Surrogate-model predictions

[estimated r2SCAN+rVV10] Pt5Se4(001) on top of KLaTe2(10-14) (remark: this method failed a lab check: work of separation): work of separation = 0.8 J/m²
[estimated r2SCAN+rVV10] SiTe2(0001) on top of YCu5(10-10): work of separation = 2.2 J/m²
[estimated r2SCAN+rVV10] PaIr3(110) on top of hexagonal NbN(10-10): work of separation = 3.5 J/m²
[estimated r2SCAN+rVV10] Rh(100) on top of TiB2(0001): work of separation = 7.1 J/m²
[estimated r2SCAN+rVV10] Yb(111) on top of K2SnCl6(110) (remark: this method failed a lab check: work of separation): work of separation = 1.9 J/m²
[estimated r2SCAN+rVV10] Ru2Si(001) on top of PtSi(101): work of separation = 3.4 J/m²
[estimated r2SCAN+rVV10] W2C(010) on top of Te2O5(100) (remark: this method failed a lab check: work of separation): work of separation = 4.1 J/m²
[estimated r2SCAN+rVV10] Im-3m Mo(111) on Fd-3m TiW(100) [bcc (100)]: work of separation = 4.8 J/m²
[estimated r2SCAN+rVV10] CuMnAs(100) on top of BaPd(010): work of separation = 1.3 J/m²
[estimated r2SCAN+rVV10] KSmS2(0001) on top of hexagonal MoS2(0001): work of separation = 0.3 J/m²
[estimated r2SCAN+rVV10] R-3m PdCoO2(0001) on I4/mcm Mo5Si3(100): work of separation = 5.3 J/m²
[estimated r2SCAN+rVV10] KInTe2(211) on top of ZnV2O6(001): work of separation = 0.4 J/m²
[estimated r2SCAN+rVV10] BeSiN2(100) on top of Al4CO4(010): work of separation = 2.3 J/m²
[estimated r2SCAN+rVV10] Sr(001) deposited on CrB-type VB(101) (remark: this method has passed no lab check, and failed one on pairs that react): work of separation = 1.9 J/m²
[estimated r2SCAN+rVV10] Pt(001) deposited on FeB-type TiSi(001) (remark: this method has passed no lab check, and failed one on pairs that react): work of separation = 5 J/m²
[estimated r2SCAN+rVV10] Ni3Se2(01-12) on top of InAs(100) (remark: this method failed a lab check: work of separation): work of separation = 1.6 J/m²